A fitted model's guesses for real and hypothetical materials (not first-principles results):

NiRuS4 bilayer
functional: ML-r2SCAN+rVV10
remark: this method failed a lab check
work of separation W_sep: 0.535 J/m²

TiCl2 bilayer
functional: ML-r2SCAN+rVV10
remark: this method failed a lab check
work of separation W_sep: 0.198 J/m²